Surrogate-model predictions for materials that may not exist

ML-r²SCAN+rVV10 gives a (010)-oriented surface of Y$_{2}$O$_{2}$(O$_{2}$) (C2/m) a surface energy of 1.61 J/m².
ML-r²SCAN+rVV10 predicts that a nickel(01-15) slab (R-3) has a surface energy of 2.64 J/m².
ML-DFT-r2SCAN gives a (112)-oriented surface of Ag$_{6}$SiO$_{4}$(SeO$_{4}$) (I4$_{1}$/amd) a surface energy of 0.57 J/m².
ML-r²SCAN+rVV10 gives a Cs$_{2}$ZrTe$_{3}$(100) slab (P2$_{1}$/c) a surface energy of 0.22 J/m².